# A fitted model's guesses for possibly hypothetical materials (not simulated directly)

Cs$_{2}$SnTeS$_{4}$ (space group I4/mcm) / ML-r2SCAN and r2SCAN+rVV10 / electronic permittivity: 4.98